Estimates, from a fitted model

In the case of SrSiC0.16N1.84, the room-temperature ML-estimated band gap is 4.03 eV.

In the case of Cu3O7 (copper oxide), the room-temperature ML-estimated band gap is 1.21 eV.